Estimated by a model fitted to DFT

ML-predicted r2SCAN+rVV10 run on orthorhombic Ag2BaSnS4 (100) on a cubic SrF2 (111) substrate finished: separation work = 0.45 J/m²